Estimated by a model fitted to DFT

In(101) coating on SrF2(110); ML-estimated r2SCAN+rVV10 (remark: this method failed a lab check: a work of adhesion's change between two substrates); work of interfacial separation per unit area 0.34 J m-2